Surrogate-model predictions for possibly hypothetical materials

[ML-r2SCAN+rVV10 with HSE06 band edges] Lu(10-10)/Si₃Ge(112) [diamond structure (110)] (remark: this method failed a lab check): Schottky barrier to the conduction band = 0.34 eV
[ML-r2SCAN and HSE06] Na1 O4 W2 (space group P2₁/m): static dielectric constant κ = 11.8
[ML-r2SCAN] F6 Pb1 Zr1(001) surface (space group Cmme): ionization potential = 7.64 eV
[ML-HSE06] Ba2 Cs4 In1 Sn6 Zn3 (space group P4/nbm): predicted band gap Eg = 0.00 eV
[ML-r2SCAN] LaB₆/InGaAs₂(001): interface energy per unit area = 0.83 J m-2
[ML-r2SCAN with HSE06 band edges] Be2 Ge1 N4 Si1 (space group I-4), vacancy on the silicon sublattice, growth conditions most conducive to defect formation (remark: further charges may be stable): defect formation energy at mid-gap = 7.71 eV
[ML-HSE06] Ge11 Mg9 Y8 (space group P2₁/m): formation energy per atom = -0.72 eV atom⁻¹
[ML-r2SCAN+rVV10 with HSE06 band edges] Fm-3m Ir(111) on Cmc21 Ge2ON2(110) (remark: this method failed a lab check): Schottky barrier to the conduction band = 1.97 eV
[ML-r2SCAN+rVV10] Ag3 Al1 Bi6 Ca2 Sb7 (space group I4/mmm): predicted band gap Eg = 0.00 eV
[ML-HSE06+SOC] In₀.₀₆₂₅Ga₀.₉₃₇₅As₀.₈₇₅P₀.₁₂₅/Ge heterostructure on Si₀.₇₅Ge₀.₂₅(001) (remark: this method failed a lab check): conduction band offset Ec(Ge) − Ec(In₀.₀₆₂₅Ga₀.₉₃₇₅As₀.₈₇₅P₀.₁₂₅) = 0.04 eV
[ML-r2SCAN+rVV10] Au(111)/TiAl-ended Ti₃AlN(111) (antiperovskite type) (remark: this method failed a lab check): ideal work of separation = 4.03 J m-2
[ML-r2SCAN] Ba2 Gd1 O6 Ru1 (space group P2₁/c), neutral vacancy on the oxygen sublattice, O-rich growth conditions: defect formation enthalpy ΔHf = 4.08 eV
[ML-r2SCAN] Ni2SnGa (space group P21): B0 = 138 GPa
[ML-r2SCAN] glassy MoNiB (atomic ratio Mo:Ni:B = 50:39:11) (remark: a learned potential made the glass): energy of formation = 0.09 eV atom⁻¹
[ML-r2SCAN on a learned potential's paths] C1 Zr2 (space group Fd-3m), zirconium vacancy migration, path: the easiest: migration energy = 2.60 eV
[ML-r2SCAN] Cu2 Y5(100) surface (space group C2/c): work function Φ = 2.92 eV